All values below are estimates from a machine-learned model of what the named method would give, not calculations or measurements. Some random noise has been added.

The ML-predicted HSE06 value of the complex binding energy (neutral defects, energy released on pairing) for Li on Ge's site next to vanadium on Ge's site in diamond-cubic Ge (Fd-3m) is about 2.0 eV.
ML-predicted r²SCAN | a single Ti interstitial at the interface of Ni3Ge on Si(111) (remark: an idealized interface) | minimum segregation energy (interface minus semiconductor interior, at the most favourable site) | -1.7 eV
Here the E<sub>b</sub> (positive means attraction) for neutral pair from neutral constituents for the Hf-Ru pair (Hf<sub>Si</sub>–Ru<sub>i</sub>) in 4H-SiC is given by ML-predicted HSE06 as about 0.31 eV.
Based on ML-predicted HSE06, the E_bind (positive means attraction) for neutral defects for a complex of an antimony-for-indium substitution and gold in an interstitial position in cubic indium sesquioxide is estimated at 0.33 eV.
ML-predicted r²SCAN interface segregation energy (referenced to the dopant inside the semiconductor, negative if the best interface site attracts it) for the S-on-Si substitution at the TiCu/Si(001) interface (remark: an idealized interface): about -2.45 eV.
The short answer is that the ML-predicted r²SCAN relaxed separation energy per unit area for an interface holding Si at 0.45 monolayer coverage between Cd(0001) and YF3(010) (remark: not checked against measurements) is 0.2 J m-2.
Within the ML-predicted r²SCAN approximation, the relaxed work of separation (impurity left on the energetically preferred surface) for Ag(001) on MoB2(10-14) with C at 4.3 atoms per nm² between them (remark: not checked against measurements) takes the value 1.28 J m-2.
Going by ML-predicted HSE06, the interstitial detachment energy (cost of moving the added interstitial far from the cluster, all species neutral) for a single Cu interstitial added to the vacancy-dopant cluster Mg4V in α-Ge should be about 1.84 eV.
For the best-site segregation energy for Al at an interstitial site at the Si(001) face beneath a layer of Au (remark: an idealized interface), the ML-predicted r²SCAN value is about -3.34 eV.
The ML-predicted r²SCAN prediction for the solute segregation energy (energy with the dopant at its preferred interface site less that with it in the semiconductor) of B at an interstitial site at the interface that Si(001) forms with Tl (remark: an idealized interface) is -2.95 eV.
The value we adopt for the ML-predicted r²SCAN segregation energy (best interface site versus semiconductor bulk, negative values favour pile-up) of Se at a site normally held by Si in the interfacial region of Ti/Si(110) (remark: an idealized interface) is -2.51 eV.
The predicted relaxed separation energy per unit area for a layer of Ag(111) on a substrate of WSi2(001) with an amount of N equivalent to 0.83 ML sandwiched between them (remark: not checked against measurements), using ML-predicted r²SCAN, is 0.8 J m-2.
If ML-predicted HSE06 is used for interstitial Mn attached to a dopant-vacancy complex of composition C2V in α-germanium (remark: all defects neutral), the resulting incremental interstitial binding energy is 4.2 eV.
When an overlayer of NiAl(110) on HfSi2(101) with 14.0 Cr atoms per square nanometre at the buried interface (remark: this method has passed no lab check, and failed one on pairs that react) is treated with ML-predicted r2SCAN+rVV10, the relaxed separation energy per unit area is 3.3 J m-2.
